Surrogate-model predictions

ML-estimated HSE06 gives a nearest-neighbor pair of P substituting for Hf and a K_Hf substitution in HfZrO4 (Pc) (an ordered alloy) a binding energy of the pair in charge state +1 of 1.43 eV.